Estimates, from a fitted model

For each compound: ML-estimated formation enthalpy [eV per atom]; ML-estimated volume per atom [Å³]; ML-estimated bulk modulus K [GPa]; ML-estimated shear modulus [GPa]
SrSe2, -1.54, 28.1, 47, 23.3
Ba3N2 (#206), -0.66, 27.7, 39, 13.9
CaCF3, -2.92, 13.55, 47, 20.7
As2Se5, -0.08, 27.0, 14, 10.1
MgHg2Te3Ru2S4, -0.49, 22.9, 61, 24.5
ScFeS3, -1.35, 19.20, 62, 31.1
Se3Pd, -0.22, 21.8, 37, 19.0
BaNd2TiIn2O9, -2.99, 13.71, 140, 69
Cr1.92Ga0.08O3, -2.35, 9.65, 230, 118
RuZn3Br9, -0.90, 28.9, 14, 7.7
Se3Mo3Ru2F12, -1.87, 16.05, 28, 15.4
Zn2In, -0.01, 18.39, 63, 19.6
V8Mo, -0.05, 13.99, 180, 49.2
Ca3Ga4, -0.49, 24.1, 46, 30.3
Ni2P5 (#127), -0.35, 14.40, 130, 76
Zr2Tm2O7, -3.84, 12.87, 170, 93